Crystal; Symmetry; Theory; Remark; Result
IrGa contact to 6H-SiC(000-1); -; ML-r²SCAN with HSE06 band edges; this method failed a lab check; Schottky barrier Φn 1.11 eV
crystalline MoNi/a-ZrO₂; -; ML-r2SCAN; a learned potential made the glass; unrelaxed work of separation 2.78 J/m²
amorphous As28Ga10Te62; -; ML-r²SCAN+rVV10; a learned potential made the glass; density 5.39 g cm⁻³
triclinic CaO₄Rh₂; P-1; ML-HSE06; -; ε∞ 5.68